Estimates from a network trained on simulations for possibly hypothetical materials

an ML model of a dielectric-dependent hybrid + SOC predicts that the SrTiO3–YScO3 heterointerface, pseudomorphic on KTaO3(001) (remark: this method failed a lab check) has a CBO (second layer − the first layer) of 2.9 eV.
an ML model of a dielectric-dependent hybrid + SOC predicts that SrZr0.75Hf0.25O3/SrTiO3 on GdScO3(001) (remark: this method failed a lab check) has a CBO (second layer − the first layer) of -1.8 eV.
an ML model of a dielectric-dependent hybrid + SOC predicts that LaScO3/K0.5Na0.5NbO3 on LaGa0.75Sc0.25O3(001) (remark: this method failed a lab check) has a CBO (second layer − the first layer) of -3.2 eV.
an ML model of a dielectric-dependent hybrid + SOC predicts that the β-(Al0.25Ga0.75)2O3–β-Al1.25In0.5Ga0.25O3 heterointerface, pseudomorphic on β-Al1.5Ga0.5O3(−201) (remark: this method failed a lab check) has a CBO (second layer − the first layer) of 0.1 eV.
an ML model of a dielectric-dependent hybrid + SOC predicts that the LaAl0.75Y0.25O3–BaSn0.25Ti0.75O3 heterointerface, pseudomorphic on BaSnO3(001) (remark: this method failed a lab check) has a CBO (second layer − the first layer) of -2.6 eV.
an ML model of a dielectric-dependent hybrid + SOC gives the KNbO3–SrHf0.5Sn0.5O3 heterointerface, pseudomorphic on YScO3(001) (remark: this method failed a lab check) a CBO (second layer − the first layer) of 3.4 eV.
an ML model of a dielectric-dependent hybrid + SOC predicts that KTa0.75Nb0.25O3/PbHfO3 on LaInO3(001) (remark: this method failed a lab check) has a CBO (second layer − the first layer) of 0.8 eV.
an ML model of a dielectric-dependent hybrid + SOC predicts that the β-(Al0.375Ga0.625)2O3–β-Al0.5In0.25Ga1.25O3 heterointerface, pseudomorphic on β-Al1.5Ga0.5O3(001) (remark: this method failed a lab check) has a CBO (second layer − the first layer) of -0.6 eV.
an ML model of a dielectric-dependent hybrid + SOC predicts that the La0.5Bi0.5Sc0.5Y0.5O3–Sr0.5Ca0.5ZrO3 heterointerface, pseudomorphic on K0.5Na0.5NbO3(001) (remark: this method failed a lab check) has a CBO (second layer − the first layer) of 0.8 eV.
an ML model of a dielectric-dependent hybrid + SOC predicts that the KTa0.5Sb0.5O3–LaScO3 heterointerface, pseudomorphic on KNbO3(001) (remark: this method failed a lab check) has a CBO (second layer − the first layer) of 1.7 eV.
an ML model of a dielectric-dependent hybrid + SOC predicts that the β-(In0.125Ga0.875)2O3–β-(In0.25Ga0.75)2O3 heterointerface, pseudomorphic on β-AlGaO3(010) (remark: this method failed a lab check) has a CBO (second layer − the first layer) of -0.3 eV.
an ML model of a dielectric-dependent hybrid + SOC predicts that β-Ga2O3/β-AlIn0.25Ga0.75O3 on β-AlGaO3(010) (remark: this method failed a lab check) has a CBO (second layer − the first layer) of 0.6 eV.
an ML model of a dielectric-dependent hybrid + SOC gives the BaGeO3–K0.5Na0.5Ta0.75Nb0.25O3 heterointerface, pseudomorphic on SmScO3(001) (remark: this method failed a lab check) a CBO (second layer − the first layer) of 1.5 eV.
an ML model of a dielectric-dependent hybrid + SOC gives KTaO3/AgTa0.5Sb0.5O3 on AgTaO3(001) (remark: this method failed a lab check) a CBO (second layer − the first layer) of 0.5 eV.
an ML model of a dielectric-dependent hybrid + SOC predicts that the β-Al0.5In0.5GaO3–β-(Al0.75Ga0.25)2O3 heterointerface, pseudomorphic on β-Al1.25In0.5Ga0.25O3(−201) (remark: this method failed a lab check) has a CBO (second layer − the first layer) of 1.0 eV.
an ML model of a dielectric-dependent hybrid + SOC predicts that β-Al0.75In0.5Ga0.75O3/β-Al1.25Ga0.75O3 on β-Ga2O3(−201) (remark: this method failed a lab check) has a CBO (second layer − the first layer) of 0.8 eV.
an ML model of a dielectric-dependent hybrid + SOC predicts that the BiScO3–Ca0.5Pb0.5HfO3 heterointerface, pseudomorphic on KTaO3(001) (remark: this method failed a lab check) has a CBO (second layer − the first layer) of 1.0 eV.
an ML model of a dielectric-dependent hybrid + SOC predicts that β-Al0.5In0.5GaO3/β-Al0.5In0.25Ga1.25O3 on β-Al0.25Ga1.75O3(−201) (remark: this method failed a lab check) has a CBO (second layer − the first layer) of 0.2 eV.
an ML model of a dielectric-dependent hybrid + SOC gives the Sr0.5Pb0.5SnO3–Ba0.5Sr0.5GeO3 heterointerface, pseudomorphic on LaScO3(001) (remark: this method failed a lab check) a CBO (second layer − the first layer) of -1.9 eV.
an ML model of a dielectric-dependent hybrid + SOC predicts that the PbSn0.75Ti0.25O3–YGaO3 heterointerface, pseudomorphic on KTa0.75Nb0.25O3(001) (remark: this method failed a lab check) has a CBO (second layer − the first layer) of 1.5 eV.
an ML model of a dielectric-dependent hybrid + SOC gives the La0.5Y0.5ScO3–PbSnO3 heterointerface, pseudomorphic on CaZrO3(001) (remark: this method failed a lab check) a CBO (second layer − the first layer) of -2.7 eV.
an ML model of a dielectric-dependent hybrid + SOC predicts that the β-(In0.125Ga0.875)2O3–β-Al0.75In0.5Ga0.75O3 heterointerface, pseudomorphic on β-In0.25Ga1.75O3(001) (remark: this method failed a lab check) has a CBO (second layer − the first layer) of 0.2 eV.
an ML model of a dielectric-dependent hybrid + SOC gives the NaSbO3–LaAlO3 heterointerface, pseudomorphic on LaAlO3(001) (remark: this method failed a lab check) a CBO (second layer − the first layer) of 2.5 eV.
an ML model of a dielectric-dependent hybrid + SOC gives the β-(Al0.375Ga0.625)2O3–β-Al1.5In0.25Ga0.25O3 heterointerface, pseudomorphic on β-Al1.5In0.5O3(001) (remark: this method failed a lab check) a CBO (second layer − the first layer) of 0.2 eV.